Q: What does ML-HSE give for a germanium interstitial in MgGeN2 [Pna2_1] (remark: further charges may be stable)?
A: The (-/0) level relative to the valence band maximum is 3.54 eV.

Q: What does ML-r²SCAN with HSE06 band edges give for substitutional aluminum on the hafnium site in CaHfTl2H2O5 [Fddd] (remark: further charges may be stable)?
A: The (-/0) level relative to the valence band maximum is 0.66 eV.

Q: What does ML-HSE give for substitutional magnesium on the gallium site in Ga2O3 [C2/m] (remark: further charges may be stable)?
A: The (-/0) level relative to the valence band maximum is 0.79 eV.

Task: estimate the ML-HSE result for substitutional iron on the magnesium site in MgZnTe2 [I-42d] (remark: further charges may be stable).
Answer: (-/0) level relative to the valence band maximum 2.15 eV

Task: estimate the ML-DD-RSH-CAM result for antisite sodium on the tellurium sublattice in NaGaTe2 [Pna2_1] (remark: further charges may be stable).
Answer: (-/0) level relative to the valence band maximum 1.93 eV

Task: estimate the ML-r²SCAN with HSE06 band edges result for In on Ge's site in Ge7Si9 [Pm] (remark: further charges may be stable).
Answer: (-/0) level relative to the valence band maximum 0.00 eV

Task: estimate the ML-r²SCAN+rVV10 with HSE06 band edges result for antisite oxygen on the cadmium sublattice in Be4Cd3Hg9Te12O4 [P4_1] (remark: further charges may be stable).
Answer: (-/0) level relative to the valence band maximum 0.44 eV

Q: What does ML-HSE give for N on S's site in Ag2BeGeS4 [I-4] (remark: further charges may be stable)?
A: The (-/0) level relative to the valence band maximum is 0.51 eV.

Task: estimate the ML-r²SCAN with HSE06 band edges result for substitutional nitrogen on the oxygen site in B3CuO6 [P-1] (remark: further charges may be stable).
Answer: (-/0) level relative to the valence band maximum 2.20 eV

Q: What does ML-HSE give for antisite selenium on the sulfur sublattice in BaSiSe2S [Pnma] (remark: further charges may be stable)?
A: The (-/0) level relative to the valence band maximum is 2.87 eV.

Task: estimate the ML-r²SCAN+rVV10 with HSE06 band edges result for Li on Cd's site in Mg2HgCdSe4 [I-42m] (remark: further charges may be stable).
Answer: (-/0) level relative to the valence band maximum 0.40 eV

Task: estimate the ML-r²SCAN+rVV10 with HSE06 band edges result for a magnesium monovacancy in HgMg3Te4 [P-4m2] (remark: further charges may be stable).
Answer: (-/0) level relative to the valence band maximum 0.71 eV